Estimates for ideal, clean interfaces

Sr₂TiO₄(001) on a BaWO₄(001) substrate by estimated r2SCAN+rVV10 => work of separation 0.9 J/m²